Machine-learning estimates:

- GaHg2AgS4 (101) surface (No. 121), from the bulk band edges: ML-r2SCAN IP 5.92 eV
- ScSr3P3 (101) surface (No. 62), from the bulk band edges: ML-HSE06 IP 3.22 eV